Estimates for ideal, clean interfaces

Formula	Functional	Remark	W_sep [J/m^2]
YbIn(110) on top of KLuS2(10-11)	ML-predicted r2SCAN+rVV10	this method failed a lab check: work of separation	0.63
TiN(001)–Ga-ended Ti2GaC(0001) interface	ML-predicted r2SCAN+rVV10	this method has passed no lab check, and failed one on pairs that react	1.45
Cmcm TiSi2(021) on Pm-3m TmTl(110)	ML-predicted r2SCAN+rVV10	-	2.26
Nb2AlC(0001) on top of InSe(0001) [P63/mmc]	ML-predicted r2SCAN+rVV10	this method failed a lab check: work of separation	2.25
YIr2(111) on top of HfW2(111)	ML-predicted r2SCAN+rVV10	-	6.45
Fm-3m ScS(100) on Pnma Sr3GeO(010)	ML-predicted r2SCAN+rVV10	this method failed a lab check: work of separation	0.86
P-3m1 CaCd2P2(10-11) on R-3m KTbS2(10-14)	ML-predicted r2SCAN+rVV10	-	0.7
SiTe2(01-11) on top of RuAl(110)	ML-predicted r2SCAN+rVV10	-	2.4
YRh2(111) on top of AlF3(0001)	ML-predicted r2SCAN+rVV10	this method failed a lab check: work of separation	2.09
CaUO4(01-12) on top of tetragonal BaTiO3(100)	ML-predicted r2SCAN+rVV10	-	0.98
SrPd5(10-10) on top of ilmenite-type CaSnO3(01-12)	ML-predicted r2SCAN+rVV10	this method failed a lab check: work of separation	1.36
TiSe(10-10) on top of Nb21S8(100)	ML-predicted r2SCAN+rVV10	-	1.94
Pmmn RuB2(110) on P6/mmm ScB2(10-11)	ML-predicted r2SCAN+rVV10	-	3.62
SrMg(100) on top of Pt6Si5(001)	ML-predicted r2SCAN+rVV10	-	3
Ag(110) on top of Ta(111)	ML-predicted r2SCAN+rVV10	-	3.27
Y2C3(110) on top of Bi2Se3(0001)	ML-predicted r2SCAN+rVV10	this method failed a lab check: work of separation	2.08
CuZn(110)–MoO3(100) interface	ML-predicted r2SCAN+rVV10	this method failed a lab check: a work of adhesion's change between two substrates	0.83
Pm-3n Nb3Sn(100) on P-6m2 LiPd(10-10)	ML-predicted r2SCAN+rVV10	-	3.21
NbTe2(10-1) on top of BiOF(001)	ML-predicted r2SCAN+rVV10	this method failed a lab check: work of separation	0.21
HfGe2(001) on top of PrHg(110)	ML-predicted r2SCAN+rVV10	-	1.92
LuVO4(100) on top of La2O2Se(0001)	ML-predicted r2SCAN+rVV10	-	0.98
Fm-3m PbSe(100) on P4/nmm Bi2OS2(001)	ML-predicted r2SCAN+rVV10	-	0.37
Fm-3m ScSe(100) on Pm-3m NiAl(110)	ML-predicted r2SCAN+rVV10	-	1.53
NiSb2(010) on top of AlNbO4(20-1)	ML-predicted r2SCAN+rVV10	this method failed a lab check: work of separation	0.33